Machine-learning estimates, not calculations

| formula | symmetry | case | theory | remark | result |
|---|---|---|---|---|---|
| monoclinic ZrO2 | P21/c | K on Zr's site next to Sr on Zr's site | ML-predicted HSE06 | - | binding energy for E_F pinned at mid-gap -0.71 eV |
| diamond cubic Si | - | nearest-neighbor pair of Zn in place of one Si atom and an In atom occupying a Si site | ML-HSE06 | shallow levels aren't counted | transition level below conduction band (+1/0) 1.13 eV |
| zinc-blende InP | F-43m | Na on In's site next to interstitial H | ML-HSE06 | - | reaction energy gain for Na_In(-2) + H_i(+1) → Na_In–H_i(-1) 1.3 eV |
| wurtzite GaN | P63mc | Be on Ga's site next to interstitial N | ML-predicted HSE06 | - | neutral complex dissociation energy 3.18 eV |
| polar orthorhombic HfO2 | - | nearest-neighbour pair of a single Ta atom replacing Hf and interstitial C | estimated HSE06 | - | binding energy associated with Ta_Hf(-5) + C_i(-2) → Ta_Hf–C_i(-7) -0.06 eV |
| bixbyite In2O3 | Ia-3 | substitutional Be on the In sublattice next to a Mn atom occupying an In site | ML-estimated HSE06 | shallow levels aren't counted | +2/+1 ionization level above the VBM 0.57 eV |
| 4H-SiC | - | Sb_C substitutional defect directly beside interstitial C | ML-HSE06 | - | binding energy evaluated at the valence band's top -0.47 eV |
| cubic ZnTe | - | complex of substitutional Ti on the Zn sublattice and Y on the Zn site | estimated HSE06 | - | binding energy when E_F lies at the conduction band's bottom 0.23 eV |